All values below are estimates from a machine-learned model of what the named method would give, not calculations or measurements. Some random noise has been added.

In the surrogate HSE06 description of the 1NN complex of the N_i defect with substitutional W on the Si site in SiGe, ordered as zinc blende (the real alloy is random), the complex binding energy (sum of the two neutral formation energies minus that of the neutral pair) is 2.18 eV.
Note on a pair of adjacent defects in SiGe (F-43m) comprising the Ca-on-Si substitution and substitutional Ni on the Si site: binding energy (cost of moving the two defects far apart, all species neutral) with surrogate HSE06 is 0.8 eV.
In the surrogate r2SCAN+rVV10 description of Au(111) on FeSi-type CoSi(110) with B at a coverage of 0.55 ML where the two meet (remark: this method has passed no lab check, and failed one on pairs that react), the relaxed work of separation (impurity left on the energetically preferred surface) is 2.0 J/m².
At the surrogate HSE06 level, the sequential binding energy (energy with which the preformed neutral cluster holds one further neutral interstitial) for the Hf_i defect bound to the vacancy-centred Si4V cluster in Ge (Fd-3m) is about 3.2 eV.
Using surrogate r2SCAN, we find that the solute segregation energy (energy with the dopant at its preferred interface site less that with it in the semiconductor) for the Ge_Si substitutional defect placed at the HfGe2-on-Si(110) interface (remark: an idealized interface) is about 0.0 eV.
The predicted work of separation (relaxed separated slabs minus the joined interface, per unit area, with the impurity on its preferred side) for an interface holding F at 1/2 monolayer coverage between Pt(111) and wurtzite-type ZnO(10-10) (remark: this method failed a lab check: a work of adhesion's change between two substrates), using surrogate r2SCAN+rVV10, is 1.3 J/m2.
